Rough figures, taken from calculations and perturbed at random

α-quartz SiO2, nearest-neighbor pair of a missing O atom and N at an O site / approximate HSE06 (remark: N_O–v_O(0) has rearranged away from the named sites) / defect-pair binding energy for N_O(0) + v_O(0) → N_O–v_O(0) 1.49 eV
Hf0.5Zr0.5O2 in hafnia's polar orthorhombic form, with Hf and Zr in alternate (001) planes, La on Hf's site next to a vacancy of O / approximate HSE06 / reaction energy gain for La_Hf(-1) + v_O(-2) → La_Hf–v_O(-3) 0.59 eV
monoclinic ZrO2 in P21/c, Ge_Zr-La_Zr complex / approximate HSE06 / binding energy (positive if they attract) (Fermi level at the conduction band's bottom) -0.4 eV
α-Al2O3, C on O's site next to N on O's site / approximate HSE06 (remark: C_O–N_O(+5) may not be converged; the host may rearrange around C_O–N_O(+3)) / (+5/+3) level measured from the valence band maximum 0.89 eV
wurtzite AlN, 1NN complex of the Li_Al substitutional defect with the Y_Al substitutional defect / approximate HSE06 (remark: the host may rearrange around Li_Al–Y_Al(+1)) / ε(+1/-1) above the valence band maximum 0.79 eV
wurtzite GaN, 1NN complex of substitutional Sn on the Ga site with a single As atom replacing N / approximate HSE06 / binding energy (positive if they attract) (Fermi level at mid-gap) -0.12 eV
bixbyite Y2O3, Al at a site normally held by Y and substitutional Ge on the Y site side by side / approximate HSE06 / association energy for Al_Y(0) + Ge_Y(-1) → Al_Y–Ge_Y(-1) 0.79 eV
litharge-type SnO, Br_i in the -1 charge state / approximate r2SCAN (remark: The lowest form's or the saddle's largest moves, in the smaller cell and then in HSE06, add up to over 0.8 Å, so HSE06's value is less sure) / long-range migration barrier (within the (0 0 1) plane) 0.2 eV